According to ML-r2SCAN, Zr3MoN6 (P42/nnm) has an estimated band gap of 0.0 eV.